# A fitted model's guesses for known or invented materials

1. ZnScInO4 (Imma), at 300 K: ML-DFT-r2SCAN phonon thermal conductivity of the isotopically pure crystal 14.9 W/m·K
2. ZnLu₂S₄ (Fd3̄m): ML-r²SCAN+rVV10 Tr(κL)/3 of the isotopically pure material at room temperature (BTE, r2SCAN functional) 7.4 W/m·K
3. BaGe(SO₄)₂ (R3̄m), at a temperature of 300 K: ML-DFT-r2SCAN phonon thermal conductivity of the isotopically pure crystal 1.21 W/m·K
4. Y3AlTe6 (Cmc21), at 300 K: ML-r²SCAN+rVV10 phonon thermal conductivity of the isotopically pure crystal 1.67 W/m·K